Neither calculated nor measured, every value below is a machine-learned model's estimate of what the named method would find. Some random noise has been added.

Next is the Ta_i defect placed at the LaB₆ (relaxed from COD 2104747)-on-Si(001) interface (remark: an idealized interface), where ML-estimated r²SCAN puts the interface segregation energy at -1.83 eV.
System: an overlayer of Ni(111) on RuO₂(100) (rutile structure) with a sheet density of 3.6e14 S atoms per cm² at the buried interface (remark: not checked against measurements); functional: ML-estimated r²SCAN; interfacial work of separation (both surfaces relaxed, impurity retained by the one that binds it more strongly): about 0.9 J/m^2.
Question: For an interstitial Nb atom adjacent to an interstitial Pd atom in tetragonal O3SrTi, what is the binding energy (positive if they attract) (between neutral defects) in ML-estimated HSE? Answer: 1.05 eV.
[ML-estimated r²SCAN+rVV10] The relaxed separation work (lower of the values for leaving the impurity on the film or on the substrate) for the Pd(111)/OsO₂(110) (rutile structure) interface after the addition of 11.6 Cl atoms per square nanometre (remark: this method has passed no lab check, and failed one on pairs that react) is 2.1 J/m^2.
ML-estimated r²SCAN+rVV10 | the Sc(0001)-on-VB(111) (CrB structure) interface carrying Cl at a dose of 3.4e14 cm^-2 (remark: this method has passed no lab check, and failed one on pairs that react) | separation energy per unit area (after relaxation, impurity kept on the side that minimizes the energy) | about 2.92 J/m^2
Within ML-estimated r²SCAN+rVV10, the relaxed film-substrate work of separation for Zn(0001) on W₂C(101) (ζ-Fe2N structure) with H at a dose of 3.5e14 cm^-2 where the two meet (remark: this method has passed no lab check, and failed one on pairs that react) comes to 2.0 J/m^2.
ML-estimated r²SCAN | the B_i defect placed at the Au₃Zn (relaxed from COD 1510522)-on-Si(111) interface (remark: an idealized interface) | interfacial segregation energy (energy at the preferred interface site, taking the semiconductor interior as zero) | about -2.5 eV
Checked the ML-estimated r²SCAN segregation energy (best interface site versus semiconductor bulk, negative values favour pile-up) for interstitial Zn at the Si(111) face beneath a layer of Cr (bcc) (remark: an idealized interface) and got about -2.6 eV.
Entry for the (Mo<sub>Ge</sub> + H<sub>i</sub>) complex in tetragonal germanium oxide: ML-estimated HSE binding energy (positive if they attract) (between neutral defects) = 2.37 eV.
As for a defect pair of a Ba dopant on a Mg site and a missing O atom (Ba_Mg–v_O) in MgO, the E_bind (positive if bound) for neutral pair from neutral constituents with ML-estimated HSE comes out at 1.0 eV.
With ML-estimated HSE, the overall cluster binding energy (all species neutral, positive when more stable than the fully separated parts) for a vacancy decorated with three N and one Sb on adjacent substitutional sites in silicon is 9.33 eV.
Next is the Te-on-Si substitution at the boundary between Si(110) and a film of Y (hcp) (remark: an idealized interface), where ML-estimated r²SCAN puts the energy of segregation (dopant at the optimal interface site minus dopant in the semiconductor) at -1.9 eV.
The predicted interstitial binding energy (relative to the existing neutral cluster and a distant neutral interstitial, positive if bound) for diamond cubic Si (Fd-3m) containing a single Pd interstitial attached to the vacancy-dopant cluster Bi2V, using ML-estimated HSE, is 1.9 eV.
